compound  space group  theory  elastic shear modulus [GPa]
Pt3Sn2Si2  C2/m  ML-DFT-r2SCAN  44.3